Approximate values from a learned model (not first-principles results).

1. CdGaSbO5 [C2/c, monoclinic], V_Sb migration, ion charge: 3, path: the easiest: ML-r2SCAN on a learned potential's paths migration energy ΔE_m 2.32 eV
2. Zn2V2O7 [C2/m, monoclinic], v_Zn migration, ion charge: 2, path: the easiest: ML-HSE06 on a learned potential's paths migration energy ΔE_m 0.79 eV
3. Ca2Sb2Se7 [Fd-3m, cubic], migration of the Ca interstitial, ion charge: 2, path: the easiest: ML-r2SCAN on a learned potential's paths migration energy ΔE_m 0.63 eV
4. V4Ge2Bi4Te11S4 [P-3m1, trigonal], v_Ge migration, ion charge: 2, path: the easiest: ML-r2SCAN+rVV10 on a learned potential's paths migration energy ΔE_m 1.54 eV
5. MgZn3Te4 [P-43m], Te migration by the interstitial mechanism, path: the easiest: ML-r2SCAN on a learned potential's paths migration energy ΔE_m 0.17 eV
6. FeZn3 [Pm-3m, cubic], migration of the Zn interstitial, path: the easiest: ML-r2SCAN on a learned potential's paths migration energy ΔE_m 0.08 eV
7. LiInN [P6_3/mmc, hexagonal], V_In migration, ion charge: 2, path: the easiest: ML-HSE06 on a learned potential's paths migration energy ΔE_m 1.20 eV
8. Ra2LuAmO6 [Fm-3m, cubic], V_O migration, ion charge: -2, path: the easiest: ML-HSE06 on a learned potential's paths migration energy ΔE_m 0.69 eV
9. BaZr(IO3)6 [P-1, triclinic], V_Zr migration, ion charge: 3, path: the easiest: ML-HSE06 on a learned potential's paths migration energy ΔE_m 2.26 eV
10. BaGaSbS [R3m, rhombohedral], migration of the S interstitial, path: the easiest: ML-HSE06 on a learned potential's paths migration energy ΔE_m 0.58 eV
11. HfTiCu2In [Amm2], Cu migration by the interstitial mechanism, path: the easiest: ML-r2SCAN on a learned potential's paths migration energy ΔE_m 0.24 eV
12. C6H14N2O10 [P-1], H migration by the vacancy mechanism, charge: 2, path: the easiest: ML-HSE06 on a learned potential's paths migration energy ΔE_m 0.61 eV